Predictions of a model fitted to DFT for known or invented materials.

| Crystal | Symmetry | Method | Mean electron effective mass [electron masses] |
|---|---|---|---|
| ScNSi2O8 | No. 119 | ML-r²SCAN | 3.3 |